A fitted model's guesses for possibly hypothetical materials:

crystal; space group; theory; static index of refraction (electronic only)
BCl3 (boron trichloride); P2_1/c, no. 14; ML-r2SCAN+rVV10 shifted to the HSE06 gap; 1.68
PtBi2O4; P4/ncc, no. 130; ML-r2SCAN shifted to the HSE06 gap; 2.53
CaBaTe2; R-3m, no. 166; ML-r2SCAN+rVV10 shifted to the HSE06 gap; 2.39
Ca3Co2Si4O14; Cm; ML-r2SCAN+U shifted to the HSE06 gap; 1.72
Sr2RaP2; I4/mmm, no. 139; ML-r2SCAN shifted to the HSE06 gap; 2.63
NaPuCl6; R-3; ML-r2SCAN+rVV10 shifted to the HSE06 gap; 1.93
SrSe (strontium selenide); Cmmm, no. 65; ML-r2SCAN+rVV10 shifted to the HSE06 gap; 2.19
NaGaCl4 (sodium tetrachlorogallate); P2_1/c, no. 14; ML-r2SCAN shifted to the HSE06 gap; 1.65
SrCa2As2S8; P2_1/c, no. 14; ML-r2SCAN shifted to the HSE06 gap; 2.25
V3SrO9; C222_1, no. 20; ML-r2SCAN shifted to the HSE06 gap; 2.36
CoK2S2; Ibam, no. 72; ML-r2SCAN+rVV10 shifted to the HSE06 gap; 1.95
C10H14O4Zn; P2_1/c, no. 14; ML-r2SCAN+rVV10 shifted to the HSE06 gap; 1.65